# Predictions of a model fitted to DFT (not calculations)

ML-r²SCAN+rVV10 shifted to the HSE06 gap gives SnGeTe3 [P21/c] a direct-transition absorption coefficient α(589 nm) of 33 per μm.
ML-r²SCAN+SOC gives CaZn2Cl6 [C2/m] a hole-band spin splitting of 0.0 meV.
ML-r2SCAN meta-GGA gives AuCu2Rh [Pmmn] an ε2^inter(5 eV) of 5.6.
ML-r2SCAN meta-GGA gives In3TeO [Pm-3m] a L* (CIELAB colour) of 77.
ML-r²SCAN+U and HSE06 gives LiAsP2O7 [P21] a stiffness coefficient c11 of 78 GPa.
ML-r2SCAN meta-GGA predicts that CrMg2ScO6 [R3] has a hole effective mass along [001] of 5 m_0.
ML-r2SCAN meta-GGA predicts that TaNbO5 [P2221] has a predicted direct band gap with SOC of 3.2 eV.
ML-r²SCAN+rVV10 gives O3H5Cl3MnP2 [C2/c] a stiffness coefficient c13 of 13 GPa.